These calculated values have been blurred a little, so none is exact

| Crystal | Space group | Case | Functional | Remark | Result |
|---|---|---|---|---|---|
| o-HfO2 | Pca21 | F replacing an O atom paired with a V_Hf vacancy | approximate HSE06 | the host may rearrange around F_O–v_Hf(0); F_O–v_Hf can rearrange into a lower defect; the host may rearrange around v_Hf(-1); v_Hf can rearrange into a lower defect | binding energy (positive if they attract) (F_O(+1) + v_Hf(-1) → F_O–v_Hf(0)) 0.91 eV |
| tetragonal GeO2 | - | nearest-neighbor pair of a missing O atom and N at an O site | approximate HSE06 | - | binding energy of the neutral pair 0.55 eV |
| β-Ga2O3 | C2/m | V_Ga-V_O pair | approximate HSE06 | v_Ga–v_O can rearrange into a lower defect; v_Ga can rearrange into a lower defect | pair binding energy for a Fermi level at the conduction band's bottom 0.77 eV |
| wurtzite AlN | P63mc | C on N's site next to Y on Al's site | approximate HSE06 | - | pair binding energy (C_N(+3) + Y_Al(0) → C_N–Y_Al(+3)) 1.42 eV |
| α-quartz SiO2 | P3221 | Ge on Si's site next to interstitial Cu | approximate HSE06 | - | binding energy (positive if they attract) (Fermi level at the valence band's top) 0.23 eV |
| beta-Si3N4 | - | O on N's site next to a vacancy of N | approximate HSE06 | the host may rearrange around O_N(0) | E_B (neutral) 2.66 eV |
| diamond-cubic Ge | Fd-3m | aluminum substituting for germanium next to a F_i interstitial | approximate HSE06 | - | pair binding energy for a Fermi level at the conduction band's bottom 0.05 eV |
| HfZrO4 | Pc | nearest-neighbor pair of Ti at a Hf site and Al substituting for Zr, an ordered alloy | approximate HSE06 | the host may rearrange around Al_Zr–Ti_Hf(+2); the host may rearrange around Al_Zr(+1) | stabilization energy of the pair in Al_Zr(+1) + Ti_Hf(+1) → Al_Zr–Ti_Hf(+2) -0.22 eV |
| alpha-GaN | - | O on N's site next to a vacancy of Ga | approximate HSE06 | - | complex binding energy for total charge 0 1.86 eV |
| diamond (C) | - | Ge on C's site next to S on C's site | approximate HSE06 | - | binding energy of the complex formed via Ge_C(0) + S_C(+2) → Ge_C–S_C(+2) -0.68 eV |
| cubic Y2O3 | Ia-3 | nearest-neighbour configuration of the F-on-O substitution and an interstitial O atom | approximate HSE06 | F_O–O_i(-1) has rearranged away from the named sites | binding energy (positive if they attract) (Fermi level at the conduction band's bottom) 0.57 eV |
| diamond cubic Si | - | Ga_Si substitution paired with a Si atom at an interstitial site | approximate HSE06 | Ga_Si–Si_i(+1) has rearranged away from the named sites | binding energy (positive if they attract) (Fermi level at the conduction band's bottom) 0.27 eV |
| 4H-SiC | P63mc | complex of H at an interstitial site and C at an interstitial site at nearest-neighbour separation | approximate HSE06 | - | association energy for C_i(+1) + H_i(-1) → C_i–H_i(0) 3.67 eV |
| tetragonal SrTiO3 | - | vacancy of O next to a vacancy of O | approximate HSE06 | sensitive to the host's soft mode; the perfect host can distort, which the reference lacks; v_O–v_O(+4) may not be converged | binding energy when E_F lies at the conduction band's bottom -0.14 eV |
| HfSiO4 | I41/amd | complex of the O vacancy and a vacant O site | approximate HSE06 | - | binding energy with pair and constituents neutral 0.08 eV |
| bixbyite In2O3 | - | F_O-Si_In complex | approximate HSE06 | - | binding energy evaluated at the conduction band's bottom 0.44 eV |
| rock-salt MgO | - | B_Mg substitutional defect in the first coordination shell of a single Ti atom replacing Mg | approximate HSE06 | B_Mg–Ti_Mg can rearrange into a lower defect | binding energy associated with B_Mg(+1) + Ti_Mg(+2) → B_Mg–Ti_Mg(+3) 0.52 eV |
| monoclinic ZrO2 | - | Ca_Zr-F_i pair | approximate HSE06 | Ca_Zr–F_i(-1) can rearrange into a lower defect; the host may rearrange around Ca_Zr–F_i(-1); Ca_Zr–F_i can rearrange into a lower defect; the host may rearrange around Ca_Zr(0); F_i can rearrange into a lower defect | binding energy (positive if they attract) (Ca_Zr(0) + F_i(-1) → Ca_Zr–F_i(-1)) 1.81 eV |
| rhombohedral LaAlO3 | - | Al vacancy with Hf on the Al sublattice as its nearest neighbour | approximate HSE06 | - | pair binding energy for a Fermi level at mid-gap 0.06 eV |
| α-Al2O3 | R-3c | Mg occupying one Al site next to a vacancy on the Al sublattice | approximate HSE06 | Mg_Al–v_Al(+1) can rearrange into a lower defect; the host may rearrange around Mg_Al–v_Al(+1); Mg_Al–v_Al can rearrange into a lower defect; v_Al(+2) can rearrange into a lower defect; the host may rearrange around v_Al(+2); v_Al can rearrange into a lower defect | binding energy (attraction positive) for Mg_Al(-1) + v_Al(+2) → Mg_Al–v_Al(+1) 0.81 eV |
| bulk 2H-WS2 | - | vacant S site paired with a missing S atom | approximate HSE06 | - | complex binding energy for total charge -1 0.55 eV |
| 2H-WSe2 | - | P_Se-V_Se pair | approximate HSE06 | P_Se–v_Se(-2) has its parts in two layers | binding energy associated with P_Se(-1) + v_Se(-1) → P_Se–v_Se(-2) 0.3 eV |
| Si2N2O | Cmc21 | nearest-neighbour configuration of an empty Si lattice site and the H_i defect | approximate HSE06 | v_Si–H_i(-3) may not be converged; the host may rearrange around v_Si(-2); v_Si can rearrange into a lower defect | binding energy (positive if they attract) (v_Si(-2) + H_i(-1) → v_Si–H_i(-3)) 4.3 eV |
| cuprite (Cu2O) | - | N on O's site next to Zn on Cu's site | approximate HSE06 | - | binding energy (positive if they attract) (N_O(-1) + Zn_Cu(+1) → N_O–Zn_Cu(0)) 1.01 eV |
| cubic BAs | - | As substituting for B and one C atom in place of a host As atom side by side | approximate HSE06 | As_B–C_As can rearrange into a lower defect | binding energy (positive if they attract) (As_B(0) + C_As(-1) → As_B–C_As(-1)) 1.39 eV |
| fluorite CaF2 | - | vacancy left by a missing Ca atom in the first coordination shell of a single F interstitial | approximate HSE06 | the host may rearrange around v_Ca–F_i(+2); the host may rearrange around v_Ca(+1); a lower state of v_Ca(+1) may be missing; the host may rearrange around F_i(+1) | binding energy (positive if they attract) (v_Ca(+1) + F_i(+1) → v_Ca–F_i(+2)) 0.42 eV |
| hexagonal La2O3 | - | N on the O sublattice with Sr substituting for La as its nearest neighbour | approximate HSE06 | N_O(+4) may not be converged | binding energy (positive if they attract) (N_O(+4) + Sr_La(-1) → N_O–Sr_La(+3)) 1.24 eV |
| zinc-blende GaAs | - | O-on-As substitution next to a single B atom replacing Ga | approximate HSE06 | B_Ga–O_As(-3) has rearranged away from the named sites; the host may rearrange around O_As(-1) | charge-conserving binding energy for B_Ga(0) + O_As(-1) + 2 e⁻ → B_Ga–O_As(-3) 1.25 eV |
| InGaZnO4 | P2/m | Hf replacing an In atom next to a V_Ga vacancy, an ordered alloy | approximate HSE06 | Hf_In–v_Ga(+3) can rearrange into a lower defect; the host may rearrange around Hf_In–v_Ga(+3); Hf_In–v_Ga can rearrange into a lower defect; the host may rearrange around v_Ga(0); v_Ga can rearrange into a lower defect | fixed-charge binding energy for Hf_In(+1) + v_Ga(0) + 2 h⁺ → Hf_In–v_Ga(+3) 1.18 eV |
| SiGe, ordered as zinc blende (the real alloy is random) | - | F at an interstitial site next to a vacant Si site | approximate HSE06 | v_Si–F_i(-1) can rearrange into a lower defect; F_i can rearrange into a lower defect | binding energy (attraction positive) for v_Si(0) + F_i(-1) → v_Si–F_i(-1) 1.6 eV |
| rutile SnO2 | - | first-neighbour pair formed by substitutional F on the O site and F occupying one O site | approximate HSE06 | - | binding energy (positive if they attract) (between neutral defects) -0.51 eV |
| bulk 2H-MoS2 | - | first-neighbour pair formed by a single Mo vacancy and the V_Mo defect | approximate HSE06 | v_Mo–v_Mo can rearrange into a lower defect | binding energy, neutral complex from neutral partners 3.34 eV |